At the ML-r2SCAN+rVV10 on a learned potential's paths level, Ga interstitial migration in ordered In₀.₇₅Ga₀.₂₅As in #215 (ion charge: 3, path: the easiest) shows a migration barrier of 1.1 eV.